Cs6Te4ClO24 [I4cm] by ML-r2SCAN => estimated band gap 0.10 eV
amorphous Sc22.7La20.9O38.3N18 by ML-r2SCAN+rVV10 (remark: a learned potential made the glass) => formation energy -3.02 eV/atom
V6ZnAl [P2/c] by ML-r2SCAN => plasma frequency 1.98 eV
germanium/In0.0625Al0.3125Ga0.625P interface, strained to Si (001) by ML-HSE06+SOC (remark: this method failed a lab check) => electron barrier from the first layer into the second -0.07 eV